Predictions of a model fitted to DFT for real and hypothetical materials (not first-principles results)

ML-r2SCAN run on monoclinic BaTi(AsO4)2 [C2, No. 5] (remark: without LO-TO splitting) finished: highest Γ-point phonon frequency = 925 cm⁻¹
ML-r2SCAN+rVV10 run on Sc2Te3 [R3m] (remark: without LO-TO splitting) finished: highest Γ-point phonon frequency = 263 cm⁻¹
ML-r2SCANh run on hexagonal Ho3Ac(OH)12 [P-6, No. 174] (remark: without LO-TO splitting) finished: highest Γ-point phonon frequency = 3775 cm⁻¹
ML-r2SCAN+rVV10 run on triclinic Cd3ZnS4 [P-1, No. 2] (remark: without LO-TO splitting) finished: highest Γ-point phonon frequency = 319 cm⁻¹
ML-PBE0 run on monoclinic GaAlSnO5 [Cm, No. 8] (remark: without LO-TO splitting) finished: highest Γ-point phonon frequency = 819 cm⁻¹
ML-r2SCAN+rVV10 run on tetragonal Sr8Sb4SeS [I-4, No. 82] (remark: without LO-TO splitting) finished: highest Γ-point phonon frequency = 206 cm⁻¹
ML-r2SCAN+U run on LuMn3HF10 [P-1] (remark: without LO-TO splitting) finished: highest Γ-point phonon frequency = 2029 cm⁻¹
ML-r2SCAN+U run on Al2Cu2MoO9 [Pmc21] (remark: without LO-TO splitting) finished: highest Γ-point phonon frequency = 937 cm⁻¹
ML-r2SCAN run on RbSb(PoO4)F2 [C2/c] (remark: without LO-TO splitting) finished: highest Γ-point phonon frequency = 758 cm⁻¹
ML-r2SCAN run on rhombohedral KHf2ZrC2O2 [R-3m, No. 166] (remark: without LO-TO splitting) finished: highest Γ-point phonon frequency = 673 cm⁻¹
ML-r2SCAN+rVV10 run on monoclinic SrCaBN2Cl [P21/m, No. 11] (remark: without LO-TO splitting) finished: highest Γ-point phonon frequency = 1781 cm⁻¹
ML-r2SCAN+rVV10 run on BaWS4 [P21/c] (remark: without LO-TO splitting) finished: highest Γ-point phonon frequency = 520 cm⁻¹
ML-r2SCANh run on cubic CaGeSe2 [P213, No. 198] (remark: without LO-TO splitting) finished: highest Γ-point phonon frequency = 235 cm⁻¹
ML-r2SCAN run on hexagonal Sc3Cu4Si2 [P-62m, No. 189] (remark: without LO-TO splitting) finished: highest Γ-point phonon frequency = 354 cm⁻¹
ML-r2SCAN run on BaSr8Ca18O27 [R-3m] (remark: without LO-TO splitting) finished: highest Γ-point phonon frequency = 532 cm⁻¹
ML-r2SCAN+U run on Lu2ScYO6 [R3] (remark: without LO-TO splitting) finished: highest Γ-point phonon frequency = 626 cm⁻¹